According to ML-r²SCAN, Cs2TcF6 (P-3m1) (at 300 K) has a thermal diffusivity of the lattice of 0.49 mm²/s.
At the ML-r²SCAN level, Sr3TiInP3N9 (P-1) (at 300 K) shows a thermal diffusivity of the lattice of 1.71 mm²/s.
At the ML-r²SCAN level, double perovskite Ca2AlNbO6 (at 300 K) shows a thermal diffusivity of the lattice of 2.38 mm²/s.
At the ML-r²SCAN level, Gd2OSeF2 (P2/c) (at 300 K) shows a thermal diffusivity of the lattice of 1.40 mm²/s.
At the ML-r²SCAN level, NaGaGeS4 (I-4) (at 300 K) shows a thermal diffusivity of the lattice of 1.19 mm²/s.
According to ML-r²SCAN+rVV10, ErHf4Mo2HSeO15 (P21/c) (at 300 K) has a thermal diffusivity of the lattice of 1.01 mm²/s.
At the ML-r²SCAN level, Fr2RbLuF6 (P-43n) (at 300 K) shows a thermal diffusivity of the lattice of 0.43 mm²/s.
According to ML-r²SCAN+U, InWO4 (Cmmm) (at 300 K) has a thermal diffusivity of the lattice of 10.2 mm²/s.
At the ML-r²SCAN level, KInSe2O6F2 (I4_1/a) (at 300 K) shows a thermal diffusivity of the lattice of 0.380 mm²/s.
At the ML-r²SCAN+rVV10 level, Sr2GaGeP (P2_1/m) (at 300 K) shows a thermal diffusivity of the lattice of 1.88 mm²/s.
According to ML-r²SCAN, Sm3Pa3TlAg3O14 (P4mm) (at 300 K) has a thermal diffusivity of the lattice of 0.74 mm²/s.
At the ML-r²SCAN+U level, La2ScGaO6 (P2_1/c) (at 300 K) shows a thermal diffusivity of the lattice of 1.73 mm²/s.